Wherever a method is named below, the value is a machine-learned estimate of what it would give, not a calculation or measurement. Some random noise has been added.

The ML-estimated hybrid DFT (HSE06) result for the binding energy (positive if they attract) (between neutral defects) of the bromine–boron complex (Br_O–B_i) in α-quartz GeO2 (No. 152) is -0.3 eV.
We report the ML-estimated DFT (r2SCAN) segregation energy (dopant energy at the best interface site minus that inside the semiconductor) for interstitial silver in the interfacial region of calcium digermanide (CaSi2 type)/silicon(111) (remark: an idealized interface) as -0.85 eV.
ML-estimated DFT (r2SCAN) puts the segregation energy (final minus initial energy as the dopant leaves the semiconductor interior for the best interface site) for Mo3Ge on SiGe(110) with one hydrogen atom in an interstitial position at the interface (remark: an idealized interface) at about -1.3 eV.
Question: For an interstitial cobalt atom held at a cluster of three Bi substituted next to a vacancy in diamond cubic Si, what is the capture energy (drop in energy on adding one neutral interstitial to the neutral cluster) in ML-estimated hybrid DFT (HSE06)? Answer: 1.22 eV.
The table lists the ML-estimated DFT (r2SCAN) segregation energy (best interface site versus semiconductor bulk, negative values favour pile-up) for substitutional magnesium on the Ge site placed at the molybdenum disilicide-on-germanium(111) interface (remark: an idealized interface) as about -1.13 eV.
Modelling the interface between nickel monoaluminide (110) and dinickel boride (112) (CuAl2 structure) containing 1/2 ML of chlorine (remark: not checked against measurements) with ML-estimated DFT (r2SCAN), one finds that the relaxed separation work is 0.60 J/m².
In ML-estimated DFT (r2SCAN), the segregation energy per dopant atom associated with arsenic at a site normally held by Si at the gallium/silicon(110) interface (remark: an idealized interface) is -0.9 eV.
The ML-estimated hybrid DFT (HSE06) functional places the complex binding energy (neutral defects, isolated defects minus complex) for the complex formed by a manganese dopant on a germanium site and a sodium interstitial defect (Mn_Ge–Na_i) in zinc-blende SiGe (F-43m, an ordered alloy) at 1.32 eV.
ML-estimated DFT (r2SCAN) predicts the dopant segregation energy (positive if the dopant prefers the semiconductor interior to every interface site) for the Ti_i defect at the interface of VIr on silicon(100) (remark: an idealized interface) to be -2.0 eV.
For carbon substituting for Si in the interfacial region of Hf2Au (relaxed from COD 1510176)/silicon(110) (remark: an idealized interface), the segregation energy per atom (most stable interface position minus a position inside the semiconductor) expected from ML-estimated DFT (r2SCAN) is about -2.10 eV.
With ML-estimated hybrid DFT (HSE06), the pairing energy (neutral defects, energy released on pairing) for the Pd_Ge–Znᵢ center in diamond-cubic Ge is 2.7 eV.
The value we adopt for the ML-estimated DFT (r2SCAN) segregation energy per atom (most stable interface position minus a position inside the semiconductor) of an extra scandium atom between lattice sites at the plane of contact between lutetium and silicon(111) (remark: an idealized interface) is -3.0 eV.
For C_As–N_As in cubic BAs, we find the ML-estimated hybrid DFT (HSE06) Eb for neutral defects (> 0 is attractive) to be about 0.5 eV.
The ML-estimated DFT (r2SCAN) number for the work of separation of a film of strontium(001) on Ti-terminated pentatitanium trisilicide (0001) (Mn5Si3 structure) with a sheet density of 7.0e14 chromium atoms per cm² at the interface (remark: not checked against measurements) is about 1.6 J/m².
